Estimated by a model fitted to DFT

formula, case, functional, binding energy (attraction positive) for Mn_Hf(-1) + P_O(+2) → Mn_Hf–P_O(+1) [eV]
monoclinic HfO2, complex of Mn replacing a Hf atom and P at an O site, ML-HSE06, 2.77